Estimated by a model fitted to DFT

ML-r²SCAN predicts that migration of the Bi_Si–V_Si pair in 3C-SiC in F-43m (singly positive) has a migration barrier of 6.49 eV. ML-predicted HSE06 gives the Be-vacancy pair (Be_Hf–V_O) in monoclinic HfO2 in P2_1/c a binding energy (positive if they attract) (between neutral defects) of 7.14 eV.